Machine-learning estimates, not calculations

compound & theory & remark & work of separation [J/m²] \\
\hline
P6222 NbSi2(10-10)/Pnma Ru4Si3(001) & ML-predicted r2SCAN+rVV10 & - & 4.5 \\
Pm-3m TiRe(100)/Fm-3m GdSb(100) & ML-predicted r2SCAN+rVV10 & - & 3.3 \\
Fm-3m Rh(100)/Pnma NiGe(011) & ML-predicted r2SCAN+rVV10 & - & 3.7 \\
F-43m GaN(111)A/P42/nmc ZrO2(101) & ML-predicted r2SCAN+rVV10 & - & 2.4 \\
Cr(110)/MoN-terminated MoN(11−20) & ML-predicted r2SCAN+rVV10 & this method has passed no lab check, and failed one on pairs that react & 4 \\
Fm-3m Cu(110)/P-3m1 Ag2F(01-11) & ML-predicted r2SCAN+rVV10 & - & 2 \\
Fm-3m BaO(100)/Fm-3m SrSe(100) & ML-predicted r2SCAN+rVV10 & - & 0.4 \\
Fm-3m HfC(100)/I41md TaP(101) & ML-predicted r2SCAN+rVV10 & - & 2.3 \\
R-3c Ga2O3(01-12)/P21/m HfSe3(001) & ML-predicted r2SCAN+rVV10 & - & 0.4 \\
Pm-3m LaZn(111) on Pnma BaSi2O5(100) & ML-predicted r2SCAN+rVV10 & this method failed a lab check: work of separation & 1 \\
R-3c CaCO3(10-14)/P-3m1 ZrS2(0001) & ML-predicted r2SCAN+rVV10 & - & 0.3 \\
Pm-3m TiRe(110) on P63mc BeO(11-20) & ML-predicted r2SCAN+rVV10 & this method failed a lab check: work of separation & 1.3 \\
Pm-3m PrHg(111)/I4/mmm K2MgH4(001) & ML-predicted r2SCAN+rVV10 & this method failed a lab check: work of separation & 0.5 \\
Ni(111)/Sr-terminated SrVO3(001) & ML-predicted r2SCAN+rVV10 & this method has passed no lab check, and failed one on pairs that react & 1.3 \\
P63mc MoN(10-10)/Cmcm KCuO2(010) & ML-predicted r2SCAN+rVV10 & this method failed a lab check: work of separation & 0.4 \\
R-3c LaCuO3(01-12) on P-421c Pd4Se(100) & ML-predicted r2SCAN+rVV10 & - & 2.5 \\